Compound	Functional	Remark	Formation energy [eV atom⁻¹]
a-In2O3–ZnO–Y2O3 (53.8 mol% In2O3, 31.9 mol% ZnO, 14.3 mol% Y2O3)	ML-r²SCAN+rVV10	a learned potential made the glass	-2.09